Estimated by a model fitted to DFT

Crystal	Method	Remark	Result
Td-WTe2(001)/orthorhombic silicon diselenide (010) interface	estimated r²SCAN+rVV10	this method failed a lab check: work of separation	work of separation per unit area 0.21 J/m2
hexagonal Ti2GaC(10-10)/orthorhombic YGe(001) interface	estimated r²SCAN+rVV10	-	work of separation per unit area 1.5 J/m2
α-Ti3SiC2(0001)/cubic hafnium nitride (100) interface	estimated r²SCAN+rVV10	-	work of separation per unit area 2.95 J/m2
rhenium(0001)–Sr-terminated orthorhombic perovskite-type strontium zirconate (101) interface	estimated r²SCAN+rVV10	this method failed a lab check: a work of adhesion's change between two substrates	interface separation energy 1.05 J/m2
rutile ruthenium dioxide (100)/tetragonal Si3Ge(112) [diamond structure (110)] interface	estimated r²SCAN+rVV10	this method failed a lab check: work of separation	work of separation per unit area 3.12 J/m2
orthorhombic Cu2SnTe3(010)/cubic trimolybdenum silicide (110) interface	estimated r²SCAN+rVV10	-	work of separation per unit area 3.02 J/m2
Fm-3m Co2FeSi(111) on P-31m PbSb2O6(11-20)	estimated r²SCAN+rVV10	this method failed a lab check: work of separation	work of separation per unit area 2.77 J/m2
Be(0001) on Mo2C(110) (ζ-Fe2N structure)	estimated r²SCAN+rVV10	this method has passed no lab check, and failed one on pairs that react	interface separation energy 3.89 J/m2
Pnma SrRuO3(010) on Fm-3m ScS(100)	estimated r²SCAN+rVV10	-	work of separation per unit area 3.12 J/m2
chromium(110)–rutile-type ruthenium dioxide (100) interface	estimated r²SCAN+rVV10	this method has passed no lab check, and failed one on pairs that react	interface separation energy 4.41 J/m2
cubic indium oxide (110)/orthorhombic yttrium orthoaluminate (001) interface	estimated r²SCAN+rVV10	-	work of separation per unit area 2.17 J/m2
orthorhombic Pt3Ge2(001)/orthorhombic YGe(010) interface	estimated r²SCAN+rVV10	-	work of separation per unit area 2.34 J/m2
gold(001)–MoSi-terminated A15-type trimolybdenum silicide (001) interface	estimated r²SCAN+rVV10	this method has passed no lab check, and failed one on pairs that react	interface separation energy 2.93 J/m2
C15 ZrW2(111)/orthorhombic ditungsten carbide (010) interface	estimated r²SCAN+rVV10	-	work of separation per unit area 5.69 J/m2
antifluorite lithium oxide (111)/rhombohedral Sr3P2O8(0001) interface	estimated r²SCAN+rVV10	-	work of separation per unit area 0.77 J/m2
rhodium(001)–rock salt-type vanadium carbide (110) interface	estimated r²SCAN+rVV10	this method has passed no lab check, and failed one on pairs that react	interface separation energy 5.25 J/m2
V(110) on Sr-ended SrZrO3(010) (orthorhombic perovskite structure)	estimated r²SCAN+rVV10	this method failed a lab check: a work of adhesion's change between two substrates	interface separation energy 1.47 J/m2
hexagonal nickel nitride (10-11)/orthorhombic Nb5B6(010) interface	estimated r²SCAN+rVV10	-	work of separation per unit area 5.08 J/m2
C15 PrMg2(100)/δ-NbN(100) interface	estimated r²SCAN+rVV10	-	work of separation per unit area 2.2 J/m2
P63/mmc Sr(0001) on Fm-3m Pt(111)	estimated r²SCAN+rVV10	-	work of separation per unit area 3.3 J/m2
hexagonal nickel arsenide (10-11)/orthorhombic silicon diselenide (110) interface	estimated r²SCAN+rVV10	this method failed a lab check: work of separation	work of separation per unit area 0.69 J/m2
cubic V3Sn(100)/cubic silicon(100) interface	estimated r²SCAN+rVV10	this method failed a lab check: work of separation	work of separation per unit area 3.31 J/m2
cubic scandium fluoride (100)/chalcopyrite magnesium germanium arsenide (100) interface	estimated r²SCAN+rVV10	-	work of separation per unit area 1.23 J/m2
Ce(111) on MoC(10−10) (tungsten carbide structure)	estimated r²SCAN+rVV10	this method has passed no lab check, and failed one on pairs that react	interface separation energy 4.36 J/m2
rhombohedral nickel(II) sulfide (02-21)/orthorhombic molybdenum diphosphide (111) interface	estimated r²SCAN+rVV10	-	work of separation per unit area 2 J/m2
Pm-3m HfRu(111) on P-421m BaTe3(101)	estimated r²SCAN+rVV10	this method failed a lab check: work of separation	work of separation per unit area 2.65 J/m2
tetragonal MnGa(001)/tetragonal silver tetrafluoroaurate (100) interface	estimated r²SCAN+rVV10	this method failed a lab check: work of separation	work of separation per unit area 3.98 J/m2
orthorhombic AuSn4(110)/tetragonal scandium phosphate (110) interface	estimated r²SCAN+rVV10	this method failed a lab check: work of separation	work of separation per unit area 0.33 J/m2
P42/mnm MoO2(001) on Cmcm InI(010)	estimated r²SCAN+rVV10	this method failed a lab check: work of separation	work of separation per unit area 0.95 J/m2
P4/mmm NbRu(101) on P63/mmc TlInS2(0001)	estimated r²SCAN+rVV10	this method failed a lab check: work of separation	work of separation per unit area 0.88 J/m2
cubic iron(100)/hexagonal molybdenum ditelluride (0001) interface	estimated r²SCAN+rVV10	this method failed a lab check: work of separation	work of separation per unit area 1.23 J/m2
cubic neodymium monoselenide (100)/cuprite cuprous oxide (111) interface	estimated r²SCAN+rVV10	this method failed a lab check: work of separation	work of separation per unit area 1.99 J/m2